{"compound": "ordered W0.5Mo0.5Se2(0 1 0)", "space_group": "Amm2, no. 38", "system": "from the bulk band edges", "method": "ML-DFT-HSE06", "conduction band minimum below the vacuum level [eV]": 3.86}
{"compound": "Ba2SiSe2S2", "space_group": "P21/m", "method": "ML-r2SCAN+rVV10", "energy offset between the first and second valence bands [eV]": 0.126}